A fitted model's guesses (not simulated directly)

[ML-r²SCAN+rVV10] Y3NTe3 (C2/m, monoclinic): predicted least direct gap with spin-orbit coupling = 0.98 eV
[ML-hybrid DFT (HSE06)] ThMgK2Te4 (P1, triclinic): predicted least direct gap with spin-orbit coupling = 2.08 eV
[ML-r²SCAN+rVV10] BiIClF (R3m, rhombohedral): predicted least direct gap with spin-orbit coupling = 1.48 eV
[ML-DFT (r2SCAN)] KNa4Ca4As4O16F (I4/m, tetragonal): predicted least direct gap with spin-orbit coupling = 4.74 eV
[ML-r²SCAN+rVV10] BaH6BrN6O (P21/c, monoclinic): predicted least direct gap with spin-orbit coupling = 4.41 eV
[ML-hybrid DFT (HSE06)] Ho4O4S3 (Amm2, orthorhombic) (remark: 4f levels left out): predicted least direct gap with spin-orbit coupling = 3.12 eV
[ML-hybrid DFT (HSE06)] Fr2HLuCl6 (Fm-3m, cubic): predicted least direct gap with spin-orbit coupling = 6.12 eV
[ML-DFT (r2SCAN)] Na2RbIO2 (Pnnm, orthorhombic): predicted least direct gap with spin-orbit coupling = 2.68 eV
[ML-hybrid DFT (HSE06)] Sc3LaO4I4 (I4mm, tetragonal): predicted least direct gap with spin-orbit coupling = 3.09 eV
[ML-hybrid DFT (HSE06)] Ce3PN3 (R-3, rhombohedral): predicted least direct gap with spin-orbit coupling = 1.10 eV
[ML-hybrid DFT (HSE06)] In4GeP2Te (I-42m, tetragonal): predicted least direct gap with spin-orbit coupling = 0.61 eV
[ML-r²SCAN+rVV10] V8SbI3O18 (P-1, triclinic): predicted least direct gap with spin-orbit coupling = 0.47 eV
[ML-r²SCAN+rVV10] Th2Cs2Se5 (Cmce, orthorhombic): predicted least direct gap with spin-orbit coupling = 1.18 eV
[ML-hybrid DFT (HSE06)] WSi2N4 (P-6m2, hexagonal): predicted least direct gap with spin-orbit coupling = 2.80 eV
[ML-hybrid DFT (HSE06)] Zn2TaTeCl3O5 (Pccn, orthorhombic): predicted least direct gap with spin-orbit coupling = 4.66 eV
[ML-r²SCAN+rVV10] GaHg2SbCl4 (Pbcn, orthorhombic): predicted least direct gap with spin-orbit coupling = 1.80 eV
[ML-r²SCAN+rVV10] BaAgAsSe4 (P21/m, monoclinic): predicted least direct gap with spin-orbit coupling = 0.89 eV
[ML-hybrid DFT (HSE06)] AuB26N27 (Cm, monoclinic): predicted least direct gap with spin-orbit coupling = 1.95 eV
[ML-hybrid DFT (HSE06)] Rb2ZrBr8 (C2/m): predicted least direct gap with spin-orbit coupling = 3.07 eV
[ML-r²SCAN+rVV10] Ga3CdLiFrSe6 (I-4m2, tetragonal): predicted least direct gap with spin-orbit coupling = 0.77 eV
[ML-DFT (r2SCAN)] ZnTlRbF6 (I41, tetragonal): predicted least direct gap with spin-orbit coupling = 3.14 eV
[ML-r²SCAN+rVV10] TaAg3Te2Se2 (Cmm2, orthorhombic): predicted least direct gap with spin-orbit coupling = 1.85 eV
[ML-hybrid DFT (HSE06)] Hg2NaO2Br (P6222, hexagonal): predicted least direct gap with spin-orbit coupling = 3.08 eV
[ML-hybrid DFT (HSE06)] YCsSeS (P63mc, hexagonal): predicted least direct gap with spin-orbit coupling = 3.35 eV
[ML-hybrid DFT (HSE06)] K4UO10As2 (P42/nmc, tetragonal): predicted least direct gap with spin-orbit coupling = 4.14 eV
[ML-r²SCAN+rVV10] Sb2B3N3Te2Br2 (P321): predicted least direct gap with spin-orbit coupling = 0.94 eV
[ML-r²SCAN+rVV10] Fr5Br4Cl (Immm, orthorhombic): predicted least direct gap with spin-orbit coupling = 4.16 eV
[ML-GW (G0W0@r²SCAN)] Ge2SeTe (Amm2, orthorhombic): predicted least direct gap with spin-orbit coupling = 0.59 eV
[ML-hybrid DFT (HSE06)] YLiK2Sb2 (Ibam, orthorhombic): predicted least direct gap with spin-orbit coupling = 1.76 eV
[ML-hybrid DFT (HSE06)] FrWGaF6 (P312): predicted least direct gap with spin-orbit coupling = 2.54 eV
[ML-hybrid DFT (HSE06)] Cd2UNa2B2S8 (P-1, triclinic): predicted least direct gap with spin-orbit coupling = 2.37 eV
[ML-DFT (r2SCAN)] Pd4Zr3Sb2As2 (I-42m, tetragonal): predicted least direct gap with spin-orbit coupling = 0.85 eV